Machine-learning estimates, not calculations

cubic diamond (C), complex of boron substituting for carbon and a fluorine interstitial by ML-HSE06 → complex binding energy, B_C(-1) + F_i(-1) → B_C–F_i(-2) -1.4 eV
tetragonal SrTiO3, substitutional Zn on the Ti site with Fe at an interstitial site as its nearest neighbour by estimated HSE06 → binding energy of the pair in charge state +1 0.79 eV
α-GaN, Cl at a site normally held by N with the Cr interstitial as its nearest neighbour by estimated HSE06 → binding energy in the neutral charge state 0.53 eV
monoclinic ZrO2 (P21/c), Ge_Zr-W_Zr pair by ML-estimated HSE06 → fixed-charge binding energy for Ge_Zr(+1) + W_Zr(+2) → Ge_Zr–W_Zr(+3) 0.04 eV
4H-SiC, Ge on Si's site next to interstitial Cu by estimated HSE06 → pair binding energy at total charge +1 0.09 eV
bixbyite In2O3, nearest-neighbour pair of one Be atom in an interstitial position and an interstitial F atom by surrogate HSE06 → binding energy (Fermi level at the host's own trapped hole's level) 0.22 eV
Hf0.5Zr0.5O2 in hafnia's polar orthorhombic form, with Hf and Zr in alternate (001) planes, nearest-neighbour configuration of the P-on-Zr substitution and substitutional Ca on the Hf site by surrogate HSE06 → neutral-state association energy 4.25 eV
beta-Ga2O3 (C2/m), nearest-neighbour configuration of C substituting for Ga and the Na interstitial by ML-estimated HSE06 → Fermi-level-dependent binding energy at the conduction band's bottom 0.87 eV
polar orthorhombic HfO2 (Pca21), Ta-on-Hf substitution and one Co atom in an interstitial position on neighbouring sites by estimated HSE06 → binding energy of the pair in charge state -1 0.78 eV
anatase TiO2, Ca on Ti's site next to Zr on Ti's site by ML-HSE06 → binding energy (positive if they attract) (Ca_Ti(-2) + Zr_Ti(0) → Ca_Ti–Zr_Ti(-2)) -0.07 eV
zinc-blende GaAs, substitutional beryllium on the gallium sublattice next to a chromium interstitial by estimated HSE06 → binding energy (positive if they attract) (between neutral defects) 1.55 eV
wurtzite AlN, Ca_Al-Sc_Al pair by ML-predicted HSE06 → binding energy (positive if they attract) (Fermi level at the valence band's top) 0.06 eV